ML-r2SCAN+rVV10 gives melt-quenched amorphous Ge<sub>18</sub>S<sub>55</sub>Sn<sub>27</sub> (remark: a learned potential made the glass) a formation energy per atom of -0.29 eV/atom.
ML-r2SCAN with hybrid band edges gives Hf<sub>0.5</sub>Zr<sub>0.5</sub>O<sub>1.71</sub>N<sub>0.19</sub> deposited on gallium nitride (remark: a learned potential made the glass; this method failed a lab check) an electron barrier height of 1.26 eV.
ML-r2SCAN predicts that the SnYGe (001) surface in Cmcm, no. 63 has a surface energy per unit area of 0.94 J/m^2.
ML-r2SCAN predicts that ordered Sc<sub>3</sub>Al<sub>0.25</sub>Ga<sub>0.75</sub>O<sub>4</sub> in Pm-3m, no. 221 has a shear modulus of elasticity of 76 GPa.
ML-r2SCAN+U predicts that NiCr<sub>2</sub>Co<sub>3</sub>V<sub>6</sub>O<sub>24</sub> in P1, no. 1 has a m<sub>h</sub>* of 12.9 mₑ.
ML-HSE06 predicts that FeBa<sub>4</sub>Si<sub>5</sub>O<sub>18</sub> in Pm, no. 6 has a predicted electronic band gap of 2.09 eV.
ML-r2SCAN+rVV10 gives Rb2TiSeS2 in Cmcm a m<sub>e</sub>* of 0.94 mₑ.
ML-r2SCAN predicts that amorphous Ge12Te55Se33 (remark: a learned potential made the glass) has a static relative permittivity ε<sub>r</sub> of 21.8.
ML-r2SCAN+U predicts that the NbCoPt<sub>2</sub>O<sub>6</sub> (111) surface in Fm-3m, no. 225 (from the bulk band edges) has an ionization energy of 5.76 eV.
ML-r2SCAN gives BiZnTiSbO<sub>6</sub> in P2<sub>1</sub>, no. 4 a m<sub>h</sub>* of 2.16 mₑ.
ML-r2SCAN+rVV10 predicts that vanadium(110) on top of Ba<sub>2</sub>NF(10-14) (remark: this method failed a lab check) has a work of separation per unit area of 1.90 J/m^2.
ML-r2SCAN with hybrid band edges predicts that amorphous Ho0.7In0.3O1.5 on GaN (remark: a learned potential made the glass; this method failed a lab check; 4f levels left out) has an electron barrier height of 0.00 eV.